Crystal	Space group	Case	Method	κ$_{lat}$ without phonon-isotope scattering [W/mK]
Al12 Ba3 Ge4 O32 Sr3	P1	for T = 300 K	ML-r²SCAN	1.8